Ca2MgO8Si2Sr in P-3, (10-10) surface
functional: ML-DFT-r2SCAN
IP: 4.96 eV

BaIr2O6Sn in P63/m, (10-10) surface
functional: ML-DFT-r2SCAN
IP: 3.84 eV

FeKMo2O8 in P-3, (0001) surface
functional: ML-r2SCAN+U+rVV10
IP: 6.73 eV

Au2RaS2 in I41/amd, (118) surface
functional: ML-r2SCAN+rVV10
IP: 4.74 eV

GeHNO in R3m, (11-20) surface
functional: ML-r2SCAN+rVV10
IP: 6.45 eV

Na2Y2Cu(BO3)3 in Ima2, (211) surface
functional: ML-DFT-r2SCAN
IP: 3.70 eV

Ga2GeTe3 in R3m, (0001) surface
functional: ML-DFT-r2SCAN
IP: 4.81 eV

Sr2Ga2Te5 in Cc, (010) surface
functional: ML-r2SCAN+rVV10
IP: 5.07 eV

KRbMg2Sb5P27 in P4mm, (101) surface
functional: ML-r2SCAN+rVV10
IP: 4.63 eV

AgIn5N12Sr10 in P42/mnm, (001) surface
functional: ML-DFT-r2SCAN
IP: 2.74 eV

Se8Sn2Zr3 in C2/m, (100) surface
functional: ML-DFT-r2SCAN
IP: 5.04 eV

CLi2MgS4 in Pmn21, (010) surface
functional: ML-r2SCAN+rVV10
IP: 6.05 eV